| crystal | space group | system | method | remark | formation energy with Fermi level in mid gap [eV] |
|---|---|---|---|---|---|
| K₆Cs₃GaSb₄ | P6₃/mmc | point defect Ga_Cs, at the chemical potential limit most favorable to the defect | ML-r2SCAN+rVV10 with HSE06 band edges | further charges may be stable | 1.34 |